ML estimates for real and hypothetical materials:

compound  space group  system  theory  ionization potential [eV]
Zn₂Rb₂Si₈O₁₉ (201̄)  C2  from the bulk band edges  ML-HSE06  8.34